Surrogate-model predictions

alpha-quartz germania, nearest-neighbor V_Ge–W_Ge pair by ML-estimated HSE06 hybrid DFT → complex binding energy for (W_Ge-V_Ge)⁻² from W_Ge⁰ + V_Ge⁻² (positive = bound) 2.87 eV
monoclinic hafnia (P2_1/c), nearest-neighbor F_i–Re_Hf pair by ML-predicted HSE06 hybrid DFT → complex binding energy for (Re_Hf-F_i)⁻² from Re_Hf⁻¹ + F_i⁻¹ (positive = bound) -0.03 eV
C (Fd-3m), Mg on C's site next to interstitial Na by estimated HSE06 hybrid DFT (remark: shallow levels aren't counted) → transition level ε(0/-1) measured from the VBM 2.24 eV
monoclinic zirconium dioxide, nearest-neighbor V_Zr–C_Zr pair by estimated HSE06 hybrid DFT (remark: shallow levels aren't counted) → transition level ε(-4/-6) measured from the VBM 5.02 eV
SiO2 (P3221), Bi migration by the interstitial mechanism, α-quartz, charge +1 by surrogate HSE06 hybrid DFT → migration barrier 0.48 eV
beta-Si3N4 (P63/m), Cd on Si's site next to Zr on Si's site by ML-predicted HSE06 hybrid DFT (remark: shallow levels aren't counted) → transition level ε(0/-1) measured from the VBM 0.93 eV
diamond-cubic germanium (Fd-3m), nearest-neighbor Ta_Ge–Pd_Ge pair by surrogate HSE06 hybrid DFT (remark: shallow levels aren't counted) → transition level ε(+1/0) measured from the VBM 0.16 eV
anatase (titanium dioxide), nearest-neighbor Te_O–As_Ti pair by ML-predicted HSE06 hybrid DFT (remark: shallow levels aren't counted) → transition level ε(+3/+1) measured from the VBM 1.9 eV
zinc-blende silicon carbide, nearest-neighbor Cl_C–Bi_C pair by ML-HSE06 hybrid DFT → complex binding energy for p-type limit, EF = Ev (positive = bound) -1.35 eV
zinc-blende indium phosphide, nearest-neighbor V_P–Ga_P pair by estimated HSE06 hybrid DFT (remark: shallow levels aren't counted) → transition level ε(+3/+2) measured from the VBM 0.04 eV
wurtzite aluminum nitride (P6_3mc), nearest-neighbor P_N–Hf_Al pair by ML-estimated HSE06 hybrid DFT (remark: shallow levels aren't counted) → transition level ε(0/-1) measured from the VBM 5.2 eV
2H-molybdenum disulphide (P6_3/mmc), nearest-neighbor Co_i–C_i pair by ML-estimated HSE06 hybrid DFT (remark: shallow levels aren't counted) → transition level ε(+1/0) measured from the VBM 0.79 eV
HZO (Pc), Cr_i migration, ordered ferroelectric, +3 charge state by ML-predicted r2SCAN meta-GGA → migration barrier 2.63 eV
HfSiO4 (I41/amd), Ge on Hf's site next to Sc on Si's site by ML-estimated HSE06 hybrid DFT (remark: shallow levels aren't counted) → transition level ε(+1/0) measured from the VBM 0.43 eV
sphalerite-type cadmium telluride, nearest-neighbor N_i–As_Te pair by surrogate HSE06 hybrid DFT (remark: shallow levels aren't counted) → transition level ε(+2/+1) measured from the VBM 0 eV
IGZO (P2/m), nearest-neighbor O_i–Be_Ga pair, chemically ordered alloy by estimated HSE06 hybrid DFT (remark: shallow levels aren't counted) → transition level ε(+1/0) measured from the VBM 0.72 eV
rhombohedral LaAlO3 (R-3c), Cd on La's site next to Hf on Al's site by estimated HSE06 hybrid DFT (remark: shallow levels aren't counted) → transition level ε(+1/0) measured from the VBM 0.41 eV
diamond cubic silicon (Fd-3m), nearest-neighbor Fe_i–Te_Si pair by ML-predicted HSE06 hybrid DFT → complex binding energy for neutral defects (positive = bound) 0.43 eV
disilicon dinitride oxide (Cmc2_1), I_i migration, orthorhombic, +1 charge state by estimated r2SCAN meta-GGA → migration barrier 0.76 eV
wurtzite zinc oxide, nearest-neighbor Cl_i–C_i pair by ML-estimated HSE06 hybrid DFT (remark: shallow levels aren't counted) → transition level ε(+2/+1) measured from the VBM 0.97 eV
wurtzite gallium nitride, nearest-neighbor Ga_i–N_Ga pair by ML-HSE06 hybrid DFT (remark: shallow levels aren't counted) → transition level ε(+1/0) measured from the VBM 2.31 eV
Y2O3 (Ia-3), S migration by the interstitial mechanism, bixbyite, charge 0 by ML-predicted r2SCAN meta-GGA → migration barrier 1.21 eV
fluorite calcium fluoride, nearest-neighbor Y_Ca–Se_F pair by ML-estimated HSE06 hybrid DFT → complex binding energy for EF = Ev + Eg/2 (positive = bound) 1.06 eV
2H-WSe2 (P63/mmc), interstitial C next to interstitial Mn by surrogate HSE06 hybrid DFT → complex binding energy for p-type limit, EF = Ev (positive = bound) -0.77 eV